compound & space group & functional & remark & offset of the lowest direct gap above the band gap computed with DD-r²SCANH [eV] \\
\hline
In$_2$RhGaO$_6$ & Fm$\bar{3}$m & ML-DD-r2SCANH with spin-orbit coupling & - & 0.070 \\
YScWO$_6$ & P312 & ML-DD-r2SCANH with spin-orbit coupling & - & 0.097 \\
Fr4O(ZrO4) & I-4 & ML-DD-r2SCANH with spin-orbit coupling & - & 0.058 \\
Cs$_6$ReTc$_2$N$_9$ & Cmcm & ML-DD-r2SCANH with spin-orbit coupling & - & 0.029 \\
ordered Ba$_{0.75}$Sr$_{0.25}$O & I$\bar{4}$2m & ML-DD-r2SCANH with spin-orbit coupling & - & 0.024 \\
lutetium monosilicate (Lu$_2$SiO$_5$) & P$\bar{3}$1c & ML-DD-r2SCANH with spin-orbit coupling & - & 0.016 \\
Ca$_4$TiZnAs$_2$O$_{12}$ & Imma & ML-DD-r2SCANH with spin-orbit coupling & - & 0.059 \\
KSc$_5$S$_8$ & C2/m & ML-DD-r2SCANH with spin-orbit coupling & - & 0.177 \\
Sr2BiIrWO8 & P1 & ML-DD-r2SCANH with spin-orbit coupling & - & 0.131 \\
AgMgInS3 & Cm & ML-DD-r2SCANH with spin-orbit coupling & - & 0.009 \\
CaBiO(CoO$_3$) & Pnma & ML-DD-r2SCANH with spin-orbit coupling & - & 0.046 \\
BaLaCuTe$_3$ & Pnma & ML-DD-r2SCANH with spin-orbit coupling & - & 0.002 \\
Ba$_3$CdO$_4$ & Cmmm & ML-DD-r2SCANH with spin-orbit coupling & - & 0.064 \\
NaAgCd$_2$B$_2$S$_6$ & P1 & ML-DD-r2SCANH with spin-orbit coupling & - & 0.180 \\
Ra(AsF6)(BF4) & Pna21 & ML-DD-r2SCANH with spin-orbit coupling & - & 0.000 \\
ZnDySbTe & R3m & ML-DD-r2SCANH with spin-orbit coupling & 4f levels left out & 0.773 \\